Rough figures, taken from calculations and perturbed at random

Compound	Symmetry	Case	Method	Remark	Result
m-hafnium oxide	-	vacancy on the hafnium sublattice next to a fluorine atom occupying an oxygen lattice site (V_Hf–F_O)	approximate HSE06	v_Hf(-4) may not be converged	pair binding energy (positive = bound) for n-type limit, EF = Ec 1.53 eV
rhombohedral perovskite lanthanum aluminate	-	vacancy on the oxygen sublattice next to a vacancy on the oxygen sublattice (V_O–V_O)	approximate HSE06	-	pair binding energy (positive = bound) for (V_O-V_O)[+4] from V_O[+2] + V_O[+2] -0.24 eV
beta-Ga2O3	C2/m	F on O's site next to interstitial H	approximate HSE06	-	pair binding energy (positive = bound) for (F_O-Hᵢ)[0] from F_O[+1] + Hᵢ[+1] + 2 e⁻ 0.47 eV
monoclinic ordered Hf₀.₅Zr₀.₅O₂	Pc, monoclinic	hydrogen interstitial defect next to a lanthanum atom occupying a hafnium lattice site (Hᵢ–La_Hf), ordered alloy phase	approximate HSE06	-	pair binding energy (positive = bound) for EF = Ev + Eg/2 0.44 eV
cuprite (cuprous oxide)	-	hydrogen interstitial defect next to a vacancy on the oxygen sublattice (Hᵢ–V_O)	approximate HSE06	the host may rearrange around H_i(-1)	pair binding energy (positive = bound) for (V_O-Hᵢ)[−1] from V_O[0] + Hᵢ[−1] 0.53 eV
silicon	-	nitrogen on a lattice site next to bismuth on a lattice site (N_Si–Bi_Si)	approximate HSE06	-	pair binding energy (positive = bound) for (Bi_Si-N_Si)[0] from Bi_Si[+1] + N_Si[−1] 1.77 eV
sinoite (disilicon dinitride oxide)	-	vacancy on the nitrogen sublattice next to a boron atom occupying a silicon lattice site (V_N–B_Si)	approximate HSE06	B_Si–v_N(+2) can rearrange into a lower defect; B_Si–v_N can rearrange into a lower defect; v_N can rearrange into a lower defect	pair binding energy (positive = bound) for (B_Si-V_N)[+2] from B_Si[+1] + V_N[+1] 3.89 eV
gallium nitride	-	vacancy on the nitrogen sublattice next to an oxygen atom occupying a nitrogen lattice site (V_N–O_N)	approximate HSE06	-	pair binding energy (positive = bound) for neutral defects 0.77 eV